# Learned estimates of DFT results for real and hypothetical materials (not first-principles results)

With ML-r2SCAN, we obtain for MgMn$_{2}$Si$_{4}$O$_{12}$ in C2 an average linear thermal expansion coefficient at 300 K of 4.9 ×10⁻⁶ K⁻¹.